Properties predicted by machine learning for real and hypothetical materials (not calculations):

| compound | method | remark | work of separation [J/m²] |
|---|---|---|---|
| P-3m1 CaI2(0001) on P-3m1 SrMg2Bi2(0001), fit 2 | ML-r2SCAN+rVV10 | this method failed a lab check | 0.21 |